Surrogate-model predictions for materials that may not exist (not simulated directly)

compound, space group, system, functional, remark, (0/1+) thermodynamic transition level above the valence band edge [eV]
Hg2ZnPdO5, Cmc2_1, Rh replacing Zn (RhZn), ML-DD-RSH-CAM, further charges may be stable, 1.85
davanite (K2TiSi6O15), -, O vacancy (VO), ML-r2SCAN with HSE06 band edges, further charges may be stable, 4.20
MnScO3, Cm, B replacing O (BO), ML-HSE06, further charges may be stable, 1.52
Sr2CuS2F, P-1, Br replacing S (BrS), ML-HSE06, further charges may be stable, 2.62
BeCd2Te3, Cmc21, Te on Be's site, ML-HSE06, further charges may be stable, 0.44
AgZnInTe3, Cm, Sn on In's site, ML-HSE06, further charges may be stable, 0.72
CuGa2AsTe2, I-4m2, Si replacing Ga (SiGa), ML-r2SCAN+rVV10 with HSE06 band edges, further charges may be stable, 0.92
CaGeP2, Pna2_1, Ge-on-Ca antisite (GeCa), ML-r2SCAN with HSE06 band edges, further charges may be stable, 0.35